Neither calculated nor measured, every value below is a machine-learned model's estimate of what the named method would find. Some random noise has been added.

Applied to the complex formed by a substitutional fluorine dopant and a vanadium interstitial defect in silicon, ML-HSE06 gives the binding energy (positive if they attract) (between neutral defects) as about 2.6 eV.
With the ML-HSE06 functional, the stepwise interstitial binding energy for the dopant-decorated vacancy Ge4V in diamond cubic Si (Fd-3m) after capturing an interstitial Na atom (remark: all defects neutral) works out to 1.8 eV.
Density functional theory with ML-r2SCAN puts the relaxed separation energy per unit area for the Ag(111)/TiSi-terminated Ti5Si3(10-11) junction incorporating an amount of O equivalent to 1/2 ML (remark: not checked against measurements) at 0.68 J/m2.
The value we adopt for the ML-r2SCAN bulk-to-interface segregation energy of an interstitial H atom at the Si(111) face beneath a layer of Cu (fcc) (remark: an idealized interface) is -0.4 eV.
The ML-HSE06 data give the binding energy for neutral pair from neutral constituents (energy cost of separating the pair) for Zn on Ge's site next to interstitial Ru in diamond-cubic Ge (Fd-3m) as about 1.8 eV.
ML-r2SCAN | an extra Al atom between lattice sites at the boundary between SiGe(001) and a film of ErSi (remark: an idealized interface) | segregation energy | about -2.69 eV
For a system consisting of a Co–Cu defect pair (CoGe–CuSi) in zinc-blende SiGe (long-range-ordered alloy), the ML-HSE06 Eb (positive means attraction) for neutral defects is 0.88 eV.
